Values estimated by a neural network for materials that may not exist

ML-r²SCAN run on Pt2Bi3Br2 (space group P-1) finished: phonon-limited resistivity at 300 K = 93 μΩ cm